Machine-learning estimates, not calculations

Pnma PtSi(100) on R-3m LiCoO2(10-14)
functional: estimated r2SCAN+rVV10
remark: this method failed a lab check: work of separation
separation work: 2.21 J/m2

Nb (110)–Ta-terminated TaB2 (0001) interface
functional: estimated r2SCAN+rVV10
remark: this method has passed no lab check, and failed one on pairs that react
ideal work of separation (W_sep): 5.4 J/m2